| Crystal | Symmetry | System | Method | Remark | Result |
|---|---|---|---|---|---|
| rhombohedral RbTiTe2(01-12) surface | R-3m | - | ML-RPBE | - | ΔE_N (RPBE) 0.5 eV |
| monoclinic MgGeO3(11-1) with a hexagonal La(0001) overlayer | - | - | ML-r²SCAN+rVV10 with HSE06 band edges | this method failed a lab check | Schottky barrier height for electrons 0.3 eV |
| trigonal Cs2NaPuBr6 | P-3m1 | - | ML-HSE06 | - | estimated Eg 3.5 eV |
| AsAlSi2 | Fd-3m | (100) surface | ML-r2SCAN | - | γ_surf 1.0 J/m2 |
| rhombohedral BaAl2Sb2 | R-3m | - | ML-r²SCAN+rVV10 | - | estimated Eg 0.0 eV |
| P4/mbm V3B2(100) on P21/c GeS2(001) | - | - | ML-r²SCAN+rVV10 | this method failed a lab check | separation work 3.3 J/m2 |
| monoclinic Li5Sc5Pb5Se9O6 | P2_1/m | - | ML-r²SCAN+rVV10 | - | hole effective mass 0.5 m₀ |
| K2Mg3F8 | C2/m | interstitial F | ML-DD-RSH-CAM | further charges may be stable | E(0/-) - E_VBM 5.5 eV |
| tetragonal Ga2GeSe(101) surface | I-42d | from the bulk band edges | ML-HSE06 | - | ionization potential 5.1 eV |
| monoclinic Hf3Si4B6Mo9C2 | P2_1/m | - | ML-r²SCAN+rVV10 | - | estimated Eg 0.0 eV |
| Sn3Zr2F14 | Cc | - | ML-r2SCAN | - | hole effective mass 5 m₀ |
| cubic ErZr6Cu5Rh2C | Fm-3 | - | ML-r2SCAN | - | shear elastic modulus 55 GPa |
| monoclinic CaMnSeO4 | P2_1 | - | ML-r²SCAN+U and HSE06 | - | static dielectric constant 9 |
| scheelite-type HfGeO4(001) with a tetragonal Ba2HfS4(001) overlayer | - | - | ML-r²SCAN+rVV10 with HSE06 band edges | - | barrier height for holes going from the film to the substrate 2.6 eV |
| TlSbO3 | P21/c | - | ML-HSE06 | - | estimated Eg 3.2 eV |
| monoclinic C5H4NO3PSn | P2_1/c | - | ML-r2SCAN | - | estimated Eg 3.0 eV |
| crystalline Ta3HfN4 on amorphous HfO2 | - | - | ML-r2SCAN | a learned potential made the glass; this method failed a lab check | effective metal work function 4.5 eV |
| MgMn13NiO3F24 | P-31c | - | ML-r²SCAN+U | - | formation energy -2.8 eV per atom |
| Ca6P3N | R-3 | at 300 K | ML-r²SCAN+rVV10 | - | lattice thermal conductivity without isotope scattering 4 W/mK |
| crystalline Nb3HfC4 on amorphous HfSiO4 | - | - | ML-r2SCAN | a learned potential made the glass | unrelaxed W_sep 1.1 J/m2 |
| Hf2RhIrAs2 | Pm | Sn on As's site | ML-r²SCAN with HSE06 band edges | further charges may be stable | E(0/-) - E_VBM 0.0 eV |
| monoclinic Na3Mg2TaO6(010) surface | C2/m | - | ML-r2SCAN | - | ionization potential 4.6 eV |
| a-Al2O3–Mg3Mo interface | - | - | ML-r2SCAN | a learned potential made the glass; this method failed a lab check | effective metal work function 3.4 eV |
| rhombohedral K4La3InO8 | R-3m | - | ML-r2SCAN | - | shear elastic modulus 38 GPa |